Machine-learning estimates (not calculations):

formula, theory, remark, valence offset (film less substrate) [eV]
rhombohedral YOF(0001) on a cubic ErNiSb(100) substrate, ML-r2SCAN+rVV10 with HSE06 band edges, 4f levels left out, -4.9
cubic CaSe(100) on an orthorhombic PdSe2(001) substrate, ML-r2SCAN+rVV10 with HSE06 band edges, -, -0.3
Fm-3m KF(100) on F-43m AlP(110), ML-r2SCAN+rVV10 with HSE06 band edges, -, -4.3
"Pnnm RuSb2(110) on I-42d CuAlSe2(101), fit 2", ML-r2SCAN+rVV10 with HSE06 band edges, -, 0.5
NaCl-type NaI(110) on a tetragonal Sr2ZnN2(001) substrate, ML-r2SCAN+rVV10 with HSE06 band edges, -, -2.4
trigonal MgCl2(0001) on a hexagonal GaN(11-20) substrate, ML-r2SCAN+rVV10 with HSE06 band edges, -, -2.7
rhombohedral NaRhO2(0001) on an orthorhombic perovskite BaTiO3(100) substrate, ML-r2SCAN+rVV10 with HSE06 band edges, -, 1.9
cubic ZnAl2O4(100) on a cubic Ge(100) substrate, ML-r2SCAN+rVV10 with HSE06 band edges, -, -3.8
tetragonal InGaP2(100) [zincblende (110)] on a tetragonal Ba2ZnN2(001) substrate, ML-r2SCAN+rVV10 with HSE06 band edges, -, -0.9
hexagonal InGaO3(11-20) on a cubic SiC2N4(100) substrate, ML-r2SCAN+rVV10 with HSE06 band edges, -, -0.8
Fm-3m RbBr(100) on R-3m GaSnO(0001), ML-r2SCAN+rVV10 with HSE06 band edges, -, -2.8
C2/c Ta2O5(110) on R3m InSe(0001), ML-r2SCAN+rVV10 with HSE06 band edges, -, -1.3
monoclinic Ga2O3(100) on a cubic GaAs(110) substrate, ML-r2SCAN+rVV10 with HSE06 band edges, -, -2.8
hexagonal ZnO(11-20) on an orthorhombic SrSnO3(010) substrate, ML-r2SCAN+rVV10 with HSE06 band edges, -, 0.5
tetragonal SnO2(100) on a cubic RbBr(100) substrate, ML-r2SCAN+rVV10 with HSE06 band edges, -, -0.9
hexagonal BaNiO3(10-10) on a rhombohedral NaYS2(10-14) substrate, ML-r2SCAN+rVV10 with HSE06 band edges, -, -1.6
R-3m KLaTe2(10-14) on I4/mmm PbF4(001), ML-r2SCAN+rVV10 with HSE06 band edges, -, 3.7
rhombohedral InSe(0001) on a cubic GaSb(110) substrate, ML-r2SCAN+rVV10 with HSE06 band edges, -, -1.0
P63/mmc SrAgP(10-14) on Fm-3m MgO(100), ML-r2SCAN+rVV10 with HSE06 band edges, -, 3.8
orthorhombic CaSO4(001) on a cubic CaS(100) substrate, ML-r2SCAN+rVV10 with HSE06 band edges, -, -3.0
rhombohedral Sb2Te3(0001) on an orthorhombic TiP2S6(110) substrate, ML-r2SCAN+rVV10 with HSE06 band edges, -, 2.0
orthorhombic SrCO3(101) on a cubic GeTe(100) substrate, ML-r2SCAN+rVV10 with HSE06 band edges, -, -3.2
cubic KCl(110) on a hexagonal Na3P(0001) substrate, ML-r2SCAN+rVV10 with HSE06 band edges, -, -4.3
hexagonal WSe2(0001) on a cubic Bi4Si3O12(100) substrate, ML-r2SCAN+rVV10 with HSE06 band edges, -, 2.5
R-3 ZnTiO3(10-14) on Fm-3m Na2S(110), ML-r2SCAN+rVV10 with HSE06 band edges, -, -1.4
rhombohedral Sb2TeSe2(0001) on a foordite SnNb2O6(100) substrate, ML-r2SCAN+rVV10 with HSE06 band edges, -, 0.5
B1 MgO(100) on a trigonal La2O3(0001) substrate, ML-r2SCAN+rVV10 with HSE06 band edges, -, 0.0
tetragonal SnO2(100) on a rhombohedral LiTaO3(11-20) substrate, ML-r2SCAN+rVV10 with HSE06 band edges, -, 0.3
P63/mmc InGaO3(10-12) on Pnma BaCu2Se2(100), ML-r2SCAN+rVV10 with HSE06 band edges, -, -3.1
cubic BeS(110) on a trigonal GeO2(10-11) substrate, ML-r2SCAN+rVV10 with HSE06 band edges, -, 2.2
cubic Mg2Si(110) on an orthorhombic BaZnF4(010) substrate, ML-r2SCAN+rVV10 with HSE06 band edges, -, 6.2
tetragonal InGaP2(100) [zincblende (110)] on a Hf3GeO8(101) [I-42m] substrate, ML-r2SCAN+rVV10 with HSE06 band edges, -, 3.0